Crystal & Space group & Method & Absorption cross section per particle volume (C$_{abs}$/V) for a small sphere immersed in water, 400 to 700 nm [μm²/μm³] \\
\hline
Sc$_{2}$Pd$_{5}$GeB$_{2}$ & P4/mbm, tetragonal & ML-r²SCAN & 18.6 \\
La6Ru2Ga & C2/m & ML-r²SCAN & 13.6 \\
Lu$_{2}$Ga$_{9}$Fe$_{9}$Cu$_{3}$Pt$_{3}$ & Immm, orthorhombic & ML-r²SCAN & 16.2 \\
magnesium tungsten silicide (Mg$_{2}$WSi$_{9}$) & P4/mmm, tetragonal & ML-r²SCAN & 7.93 \\
Hf$_{6}$Mn$_{4}$Ga$_{6}$IrRu & P$\bar{6}$2m, hexagonal & ML-r²SCAN & 11.8 \\
Y-Co-In compound YCo$_{3}$In$_{3}$ & P2$_{1}$/m, monoclinic & ML-r²SCAN & 15.2 \\
V-Pd-Zn compound V$_{2}$Pd$_{9}$Zn & P4/mmm, tetragonal & ML-r²SCAN & 11.2 \\
barium scandium gold antimonide (BaScAu$_{2}$Sb$_{2}$) & P$\bar{3}$m1, trigonal & ML-r2SCAN+rVV10 & 14.1 \\
Y4NiPd2B & R-3m & ML-r²SCAN & 25.2 \\
Ba-Ga-Sn compound Ba$_{2}$Ga$_{3}$Sn$_{6}$ & P$\bar{6}$2m, hexagonal & ML-r²SCAN & 10.1 \\
cubic LuRuCu3 & Pm-3m & ML-r²SCAN & 14.2 \\
TiGeZn & P$\bar{3}$m1, trigonal & ML-r²SCAN & 12.5 \\